# Approximate values from a learned model

1. BeTiMn4 (R3m, No. 160): ML-r²SCAN elastic modulus c44 77.1 GPa
2. Y3Ni4Cu2 (I4/mcm, No. 140): ML-r²SCAN elastic modulus c44 33.7 GPa
3. HfSiTe2Se2 (P-1, No. 2): ML-r²SCAN+rVV10 elastic modulus c44 12.7 GPa
4. Er7BaI12 (R-3): ML-r²SCAN+rVV10 elastic modulus c44 14.3 GPa
5. Mn4Au5Be (P4/mmm, No. 123): ML-r²SCAN elastic modulus c44 69.2 GPa
6. ScZr2Al3 (Imma): ML-r²SCAN elastic modulus c44 89.8 GPa
7. Na2Cu3Ge4O12 (P-1, No. 2): ML-r²SCAN elastic modulus c44 36.8 GPa
8. GdThBi2 (R-3m, No. 166): ML-r²SCAN elastic modulus c44 48.4 GPa
9. SrSiTeO6 (P312, No. 149): ML-r²SCAN elastic modulus c44 47.7 GPa
10. ScCo4Ag6 (I-42m, No. 121): ML-r²SCAN elastic modulus c44 40.3 GPa
11. Hf4AuZnC2 (P-6m2, No. 187): ML-r²SCAN elastic modulus c44 53.8 GPa
12. CaGeS3 (Pnma, No. 62): ML-r²SCAN+rVV10 elastic modulus c44 24.5 GPa